Estimates, from a fitted model

# ML-estimated atomic volume [Å^3]; ML-estimated Debye temperature [K]
Gd0.25Nd0.75VSe2O8 is 13.7 342
SmRbCO3F2 is 14.5 308
YGa1.92Al0.08 is 21 333
La0.6Y0.4Ir3 is 18.0 189
Zn3Si3Cr2O12 is 10.0 628
Pr3SiBr3 is 31 211
WV2O7 is 12.8 397
YS18C3 is 24 203
Sb2GeSe4 is 26 204
Mn3HIr2O9 is 10.0 412
KBiTe2 is 36 166
NaCu2H3Se2O10 is 11.0 363
Ho2Ni14P5 is 12.1 391
CsLu3F10 is 15.0 296
CaC6O4Nb2Cs4S3 is 23 207
Cs2CoHgCl6 is 28 163
NaH2PCuO5 is 10.1 440
KLiF2 is 13.7 431
orthorhombic NSiCo (space group Pnma) is 9.9 734
monoclinic Li9Ga4 (space group C2/m) is 15.9 371
CuB6H3N4 is 10.1 470
AsH7C3NO6 is 9.8 288
CsLiW3O10 is 14.4 296
LaSb3Au8 (space group Pca21) is 21 160